# Properties predicted by machine learning for real and hypothetical materials (not calculations)

CdBeSe$_{2}$ (space group I$\bar{4}$2d), Pd$_{i}$ by an ML model of the study of a defect (r²SCAN, against HSE06's band edges) (remark: further charges may be stable) -> mid-gap defect formation energy in the most favourable chemical-potential limit 1.88 eV
ordered In$_{0.25}$Ga$_{0.75}$N (space group Cm), V$_{Ga}$ by ML-r²SCAN with HSE06 band edges (remark: further charges may be stable) -> (0/−1) acceptor level above the valence band 1.28 eV